Estimated by a model fitted to DFT

Compound; Theory; Work of separation [J/m²]
Pm-3n W(111) on I4/mmm TaNi2(110); ML-predicted r²SCAN+rVV10; 5.23